Estimates from a network trained on simulations for known or invented materials:

Within ML-DFT (r2SCAN), Al9Co68P16Ti7 glass (remark: a learned potential made the glass) is found to have an energy of formation of -0.22 eV atom⁻¹.